Rough figures, taken from calculations and perturbed at random

[approximate HSE06] antiferrodistortive SrTiO3, F_O-H_i complex (remark: sensitive to the host's soft mode; the perfect host can distort, which the reference lacks): neutral-state association energy = -0.33 eV
[approximate r2SCAN] GeO2 (P42/mnm), interstitial Cr diffusion, rutile, charge +3, unpaired electrons: 3: activation energy for migration (along [1 0 0]) = 2.07 eV
[approximate HSE06] bixbyite Sc2O3, Al_Sc substitution paired with substitutional Zr on the Sc sublattice: ε(0/-1) above the valence band maximum = 4.99 eV
[approximate HSE06] zinc-blende GaAs, Zn on Ga's site next to a vacancy of As (remark: v_As can rearrange into a lower defect): equilibrium binding energy at mid-gap = 0.71 eV